# Machine-learning estimates for materials that may not exist

Calculations on Ca₃Ag₂O₆ (I4/mmm, tetragonal) with ML-DFT-r2SCAN yield an elastic constant (C11) of 190 GPa.
With ML-DFT-r2SCAN, we obtain for Ca3ZrTi2O9 (P-3m1) an elastic constant (C11) of 328 GPa.
Calculations on Ca₃Hf₂ZnAg₂Sb₃ (P-4m2, tetragonal) with ML-DFT-r2SCAN yield an elastic constant (C11) of 106 GPa.
With ML-DFT-r2SCAN, we obtain for Ti₆Ga₂Mo (P-3, trigonal) an elastic constant (C11) of 215 GPa.
Calculations on TiIn₈C₇ (R-3m, rhombohedral) with ML-DFT-r2SCAN yield an elastic constant (C11) of 224 GPa.
Calculations on SrCa₂Al₉ (R-3m, rhombohedral) with ML-DFT-r2SCAN yield an elastic constant (C11) of 106 GPa.
With ML-DFT-r2SCAN, we obtain for AlCoGeN (P4/nmm, tetragonal) an elastic constant (C11) of 246 GPa.
With ML-DFT-r2SCAN, we obtain for Ca₂Ge₃Si (Pmm2, orthorhombic) an elastic constant (C11) of 89 GPa.
Calculations on In₂Sc₂GeO₈ (C2/m, monoclinic) with ML-DFT-r2SCAN yield an elastic constant (C11) of 247 GPa.
With ML-DFT-r2SCAN, we obtain for Ba₃AlIrO₆ (P-1, triclinic) an elastic constant (C11) of 176 GPa.
With ML-r²SCAN+U, we obtain for Ba₃NiH₆ (P2₁/c, monoclinic) an elastic constant (C11) of 62 GPa.
Calculations on Sm₆Co₂In (Immm, orthorhombic) with ML-DFT-r2SCAN yield an elastic constant (C11) of 83 GPa.
With ML-r²SCAN+U, we obtain for Ca₂BeCuIrPdO₁₀ (P4/nmm, tetragonal) an elastic constant (C11) of 206 GPa.
Calculations on BiAgIn₄O₈ (R3m, rhombohedral) with ML-r²SCAN+rVV10 yield an elastic constant (C11) of 195 GPa.
Calculations on PdHfF₆ (P-31c, trigonal) with ML-DFT-r2SCAN yield an elastic constant (C11) of 46 GPa.
With ML-DFT-r2SCAN, we obtain for HfMn₄Al₈ (I4/mmm, tetragonal) an elastic constant (C11) of 259 GPa.
Calculations on K₂P₃ (Fmmm, orthorhombic) with ML-r²SCAN+rVV10 yield an elastic constant (C11) of 45 GPa.
With ML-DFT-r2SCAN, we obtain for Ca₄C₂N₅ (C2/m, monoclinic) an elastic constant (C11) of 135 GPa.
With ML-DFT-r2SCAN, we obtain for In₁₅Pd₇Rh₉ (P2₁/m, monoclinic) an elastic constant (C11) of 211 GPa.
With ML-DFT-r2SCAN, we obtain for RuTaV₄ (F-43m, cubic) an elastic constant (C11) of 347 GPa.
Calculations on Sr₃YSn₁₂ (P4/mmm, tetragonal) with ML-DFT-r2SCAN yield an elastic constant (C11) of 80 GPa.
With ML-DFT-r2SCAN, we obtain for La₁₄Zr₂Zn₂₁Cu₃Ag₃₂ (Fmmm, orthorhombic) an elastic constant (C11) of 114 GPa.
With ML-DFT-r2SCAN, we obtain for HfBeSi₈Ir₇Pt₁₀Rh (Pmm2, orthorhombic) an elastic constant (C11) of 398 GPa.
Calculations on NbCuSi (P4/nmm, tetragonal) with ML-DFT-r2SCAN yield an elastic constant (C11) of 302 GPa.